Estimated by a model fitted to DFT

## Cmcm HfGe2(010) on Pnma GeSe(001)
ML-r2SCAN+rVV10 results
remark: this method failed a lab check: work of separation
ideal work of separation (W_sep): 1.46 J/m²

## film of cubic LaSn₃ (100) on cubic NaCl (100)
ML-r2SCAN+rVV10 results
remark: this method failed a lab check: work of separation
ideal work of separation (W_sep): 0.35 J/m²